Estimated by a model fitted to DFT

[ML-estimated r2SCAN+rVV10] BaTe2(112) [I4/mcm]/ZnO(10-10) [P6_3mc]: W_sep = 0.99 J/m^2
[ML-estimated r2SCAN+rVV10] Cu2ZnGeS4(110) [I-42m]/BaMg2As2(0001) [P-3m1]: W_sep = 0.79 J/m^2
[ML-estimated r2SCAN+rVV10] V3B2(100) [P4/mbm]/Pb2ZrTiO6(110) [I4mm] [perovskite (100)] (remark: this method failed a lab check: work of separation): W_sep = 3.11 J/m^2
[ML-estimated r2SCAN+rVV10] Ti2GaN(10-11) [P6_3/mmc]/MoP(10-11) [P-6m2]: W_sep = 3.37 J/m^2